Estimated by a model fitted to DFT

I41/amd Mo2N (001) covered by I4/m Ti4O5 (100) was studied in ML-predicted r2SCAN+rVV10, where its work of separation equals 2.99 J/m².